Estimates for ideal, clean interfaces

With ML-estimated r2SCAN+rVV10, we obtain for hexagonal Ti2InN(0001) grown on trigonal Ti3O(10-11) a work of separation of 3.86 J/m².
With ML-estimated r2SCAN+rVV10, we obtain for perovskite Ti3AlC(100) grown on CsCl-type SmRh(100) a work of separation of 4.16 J/m².
With ML-estimated r2SCAN+rVV10, we obtain for cubic LaRu2(111) grown on tetragonal FePt(101) a work of separation of 3.03 J/m².
Calculations on orthorhombic AuSn4(010) grown on tetragonal SnF4(001) with ML-estimated r2SCAN+rVV10 (remark: this method failed a lab check: work of separation) yield a work of separation of 0.38 J/m².
With ML-estimated r2SCAN+rVV10, we obtain for the interface between TiAl(101) and CuAl2-type Ni2B(101) (remark: this method has passed no lab check, and failed one on pairs that react) a work of separation of 4.54 J/m².
Calculations on the interface between Ce(111) and rock salt-type NaF(110) with ML-estimated r2SCAN+rVV10 (remark: this method failed a lab check: a work of adhesion's change between two substrates) yield a work of separation of 0.88 J/m².
With ML-estimated r2SCAN+rVV10, we obtain for CrB-type NiB(110) grown on orthorhombic InI(001) (remark: this method failed a lab check: work of separation) a work of separation of 1.16 J/m².
Calculations on cubic TiC(100) grown on fcc Al(100) with ML-estimated r2SCAN+rVV10 yield a work of separation of 2.41 J/m².
With ML-estimated r2SCAN+rVV10, we obtain for B20 PdGa(100) grown on hexagonal Hf(10-10) a work of separation of 3.8 J/m².
With ML-estimated r2SCAN+rVV10, we obtain for orthorhombic Ti6Ge5(010) grown on cubic LaAlO3(110) (remark: this method failed a lab check: work of separation) a work of separation of 2.3 J/m².
Calculations on R-3m PtCoO2(01-12) on P4/mbm Mo3B2(201) with ML-estimated r2SCAN+rVV10 yield a work of separation of 3.38 J/m².
Calculations on orthorhombic Pd3S(110) grown on hexagonal Hf5Ge3(10-10) with ML-estimated r2SCAN+rVV10 yield a work of separation of 4.25 J/m².